Estimates, from a fitted model

For each compound: ML-estimated longitudinal sound speed [km/sec]; ML-estimated H_V [GPa]; ML-estimated volume per atom [Å³ per atom]
Ag2BeGeTe4: 3.40 2.28 27.8
W3SeO8: 4.58 6.5 14.99
Zr(CuSb)2: 4.35 4.08 19.93
Ba0.42Ni4Sb11.1Sn0.9: 4.21 4.91 22.9
lithium titanium oxide LiTi2O (space group P6_3/mmc): 7.5 5.2 12.10
BaAsTe3: 2.73 1.26 34.4
Ca(HTe)2: 2.80 1.18 24.8
Cu0.9Ag0.1InTe2: 3.50 1.76 29.9
Na0.968Ca0.05Al0.95Mg0.032Si2O6: 8.7 12.7 10.10
vanadium chromium oxide VCrO5: 5.01 5.3 13.04
CuBiAs: 3.44 3.06 21.3
CeMg2Cu2Sn3: 4.18 3.19 21.7
Sr3Sb0.9Bi0.1N: 4.63 3.40 27.9
AsCl5: 2.53 0.64 28.9
Ti3HgI2Br12: 2.10 0.86 34.2
manganese telluride Mn2Te3: 3.16 1.59 26.1
niobium indium sulfide NbInS4: 4.10 2.77 21.8
Cr2CN (space group P6_3/mmc): 8.6 17.1 8.51
Si(Hg2Te3)2: 2.57 0.93 31.4
gallium sulfide Ga4S3: 4.38 2.62 20.9
RhSiY: 5.6 7.3 17.84
Sr5Ga2PdSO9: 5.5 6.7 15.44
ZrSi0.35Pd0.15As0.7Te0.8: 4.40 4.29 22.2
SrMg(SiO3)2 (space group C2/c): 7.2 7.6 11.61
BaCuSn intermetallic: 3.43 2.49 29.7
K1.98Cs0.02NaGaAs2: 3.63 2.21 27.6
SCl4 (space group C2/c): 2.61 0.51 28.0
sodium gallium palladium bromide Na3Ga2PdBr11: 2.32 0.89 31.0
Mg0.92Ca0.08SiO3 (space group Pm-3m): 10.4 16.6 8.58
Cr2FeO: 6.3 6.7 10.95
titanium copper carbide Ti3CuC2: 7.6 7.9 12.10
VGeTe3 (space group R-3): 2.97 2.06 27.1